Estimated by a model fitted to DFT

| compound | space group | case | functional | remark | result |
|---|---|---|---|---|---|
| 4H-SiC | - | fluorine substituting for carbon next to a nickel atom at an interstitial site | estimated HSE06 | - | defect-pair binding energy for F_C(0) + Ni_i(-1) → F_C–Ni_i(-1) 2.26 eV |
| β-Si3N4 | - | substitutional Ga on the N sublattice next to an extra, interstitial N atom | ML-HSE06 | - | reaction energy gain for Ga_N(-1) + N_i(-1) → Ga_N–N_i(-2) 2.05 eV |
| β-Ga2O3 | - | Be_Ga-C_Ga complex | ML-HSE06 | - | Fermi-level-dependent binding energy at mid-gap 0.62 eV |
| α-quartz SiO2 | - | substitutional Sn on the Si site paired with one Ga atom in place of a host Si atom at nearest-neighbour distance | surrogate HSE06 | - | E_B (neutral) 0.15 eV |
| 2H-MoS2 | P63/mmc | Mo monovacancy next to substitutional Zn on the Mo site | estimated HSE06 | shallow levels aren't counted | ε(-1/-2) above the valence band maximum 0.72 eV |
| ZrO2 | P42/nmc | interstitial tin diffusion, tetragonal, charge 0 | ML-HSE06 | - | energy barrier for diffusion (excluding formation) 1.1 eV |
| monoclinic HfO2 | - | extra, interstitial Li atom paired with interstitial Li | estimated HSE06 | - | pair binding energy for a Fermi level at the conduction band's bottom 0.21 eV |
| zinc-blende GaP | - | Ti_Ga substitutional defect immediately neighbouring Mg substituting for Ga | surrogate HSE06 | shallow levels aren't counted | thermodynamic 0/-1 level above the valence band 1.36 eV |
| α-Al2O3 | R-3c | Zr on Al's site next to interstitial Fe | ML-estimated HSE06 | shallow levels aren't counted | 0/-1 level, VBM-referenced 7.14 eV |
| GaN | P63mc | +5 state of interstitial P atoms, wurtzite | ML-estimated r2SCAN | - | kinetic barrier to long-range diffusion 2.37 eV |
| C | Fd-3m | mobile interstitial Hf [+2], diamond-cubic | surrogate r2SCAN | - | migration barrier 3.37 eV |
| crystalline InGaZnO4, with Ga and Zn ordered in rows | - | Ta on interstitial sites with charge +3 | surrogate r2SCAN | - | migration barrier 1.52 eV |